Estimates, from a fitted model

# ML-estimated highest phonon frequency [cm⁻¹]; ML-estimated formation enthalpy [eV/at.]; ML-estimated thermal conductivity [W/(m K)]
AgFeP2H3TeO10 is 2034 -1.63 1.25
Cs2ZnSiO4 is 960 -2.46 1.41
La2Ir2Se7 is 230 -1.19 1.73
TlZn2S2 is 322 -0.70 1.32
Ag2RuO3 is 631 -0.66 2.90
monoclinic Ca2CdMoO6 (P21/c) is 782 -2.51 2.14
Sr2MnGe3 is 265 -0.55 1.70
Sm0.25Nd0.75ErO3 is 630 -3.83 1.80